{"formula": "Cs10Ni2Se3S5", "sg": "P21/c", "case": "(010) surface", "xc": "ML-r²SCAN+rVV10", "E_vac − E_VBM [eV]": 2.36}
{"formula": "TlFe5(OH)6F12", "sg": "P-1", "case": "(10-2) surface", "xc": "ML-r2SCAN", "E_vac − E_VBM [eV]": 7.38}
{"formula": "C7H4O3Pb", "sg": "P21/c", "case": "(010) surface", "xc": "ML-r²SCAN+rVV10", "E_vac − E_VBM [eV]": 5.68}
{"formula": "MgIn3SiP5", "sg": "C222", "case": "(011) surface", "xc": "ML-r²SCAN+rVV10", "E_vac − E_VBM [eV]": 5.50}
{"formula": "NaBiMo2O8", "sg": "Pccm", "case": "(010) surface", "xc": "ML-r2SCAN", "E_vac − E_VBM [eV]": 7.32}
{"formula": "BeCl2", "sg": "Ibam", "case": "(110) surface", "xc": "ML-r²SCAN+rVV10", "E_vac − E_VBM [eV]": 8.24}
{"formula": "Be2ZnN2", "sg": "P3m1", "case": "(01-12) surface", "xc": "ML-r2SCAN", "E_vac − E_VBM [eV]": 4.46}
{"formula": "SOBr4", "sg": "P4/n", "case": "(110) surface", "xc": "ML-r2SCAN", "E_vac − E_VBM [eV]": 6.95}
{"formula": "Cs4AuAlTe4", "sg": "I222", "case": "(010) surface", "xc": "ML-r2SCAN", "E_vac − E_VBM [eV]": 3.30}
{"formula": "Hg3Cd4Se6I2", "sg": "P3m1", "case": "(11-20) surface", "xc": "ML-r2SCAN", "E_vac − E_VBM [eV]": 5.89}
{"formula": "CuHgMnBeAlTe5", "sg": "C2", "case": "(101) surface", "xc": "ML-r²SCAN+rVV10", "E_vac − E_VBM [eV]": 5.26}
{"formula": "CdGa2Cl8", "sg": "Pc", "case": "(010) surface", "xc": "ML-r²SCAN+U+rVV10", "E_vac − E_VBM [eV]": 8.32}
{"formula": "InSb3O6", "sg": "P21", "case": "(001) surface", "xc": "ML-r2SCAN", "E_vac − E_VBM [eV]": 5.70}
{"formula": "BSeCl", "sg": "P3m1", "case": "(11-20) surface", "xc": "ML-r²SCAN+rVV10", "E_vac − E_VBM [eV]": 6.18}
{"formula": "CsLiCeO3", "sg": "Cmcm", "case": "(311) surface", "xc": "ML-r2SCAN", "E_vac − E_VBM [eV]": 4.00}
{"formula": "PaO(GaO3)", "sg": "P-1", "case": "(100) surface", "xc": "ML-r2SCAN", "E_vac − E_VBM [eV]": 7.14}
{"formula": "Rb3TaS4", "sg": "P63mc", "case": "(21-30) surface", "xc": "ML-r2SCAN", "E_vac − E_VBM [eV]": 4.47}
{"formula": "HgBi2Te4", "sg": "Pnma", "case": "(100) surface", "xc": "ML-r²SCAN+rVV10", "E_vac − E_VBM [eV]": 5.07}
{"formula": "HoLuF6", "sg": "Fm-3m", "case": "(110) surface", "xc": "ML-r²SCAN+U", "remark": "4f levels left out", "E_vac − E_VBM [eV]": 9.27}
{"formula": "InSnSiN3", "sg": "Cc", "case": "(010) surface", "xc": "ML-r2SCAN", "E_vac − E_VBM [eV]": 4.84}
{"formula": "Cs3ZnSn4", "sg": "Pmmn", "case": "(110) surface", "xc": "ML-r²SCAN+rVV10", "E_vac − E_VBM [eV]": 2.06}
{"formula": "BaBi4Ti2Sn2O15", "sg": "P4212", "case": "(001) surface", "xc": "ML-r2SCAN", "E_vac − E_VBM [eV]": 5.38}
{"formula": "CuMg(SeO3)2", "sg": "P21/c", "case": "(100) surface", "xc": "ML-r2SCAN", "E_vac − E_VBM [eV]": 6.55}
{"formula": "Ca2NdNbO6", "sg": "P21/c", "case": "(001) surface", "xc": "ML-r2SCAN", "remark": "4f levels left out", "E_vac − E_VBM [eV]": 5.17}
{"formula": "CsBiS2", "sg": "C2/c", "case": "(110) surface", "xc": "ML-r²SCAN+rVV10", "E_vac − E_VBM [eV]": 4.12}
{"formula": "Sr5H2Sn2O8", "sg": "P21/c", "case": "(001) surface", "xc": "ML-r2SCAN", "E_vac − E_VBM [eV]": 4.34}
{"formula": "Cs4(NH2)2S", "sg": "P4/mbm", "case": "(221) surface", "xc": "ML-r2SCAN", "E_vac − E_VBM [eV]": 2.33}
{"formula": "K2ZnH2O", "sg": "Cmcm", "case": "(010) surface", "xc": "ML-r2SCAN", "E_vac − E_VBM [eV]": 3.40}
{"formula": "MnPSe3", "sg": "C2/m", "case": "(111) surface", "xc": "ML-r²SCAN+rVV10", "E_vac − E_VBM [eV]": 5.54}
{"formula": "magnesium hafnate (MgHfO3)", "sg": "R3c", "case": "(11-20) surface", "xc": "ML-r2SCAN", "E_vac − E_VBM [eV]": 6.77}
{"formula": "C8H8OS2", "sg": "P-1", "case": "(001) surface", "xc": "ML-r2SCAN", "E_vac − E_VBM [eV]": 4.72}
{"formula": "CsInI4", "sg": "P21/c", "case": "(10-2) surface", "xc": "ML-r²SCAN+rVV10", "E_vac − E_VBM [eV]": 6.38}